Estimates, from a fitted model

Table. ML-estimated lattice thermal conductivity [W/(m K)].
Ca$_{0.98}$Fe$_{3.6}$Ru$_{0.4}$Sb$_{12.08}$ | 1.50
Rh$_2$Ag$_2$Ba | 3.09
Ga$_2$Sr$_5$Sb$_6$ | 0.96
Cu$_2$CaSe$_2$ | 1.61
Ga$_2$Sr$_5$Ge$_6$ | 1.73
RuGe$_{0.1}$Sb$_2$Te$_{0.9}$ | 1.33
Mg$_8$Eu$_3$Na$_2$As$_8$ | 2.89
LiEuSi | 2.87